Formula & Space group & Functional & Result \\
\hline
orthorhombic Hf₂Se(PSe₄)₂ & No. 64 & ML-HSE06 & electronic contribution to the dielectric constant 6.29 \\
trigonal Li₂Mn₉GeO₁₂ & No. 156 & ML-r²SCAN+U and HSE06 & electronic contribution to the dielectric constant 3.87 \\
rhombohedral Bi₂ScInO₆ & No. 146 & ML-r2SCAN & electronic contribution to the dielectric constant 5.43 \\
KAlO2 & Pnma & ML-r2SCAN & high-frequency dielectric constant ε∞ (r2SCAN) 2.54 \\